Surrogate-model predictions

Task: estimate the ML-predicted r²SCAN+rVV10 result for P6/mmm ScB2(0001) on R-3m RbDyO2(10-14) (remark: this method failed a lab check: work of separation).
Answer: work per unit area to separate the interface into two free surfaces 1.7 J/m²

Q: What does ML-predicted r²SCAN+rVV10 give for Fm-3m Pt(110) on R-3m As(0001)?
A: The work per unit area to separate the interface into two free surfaces is 2.31 J/m².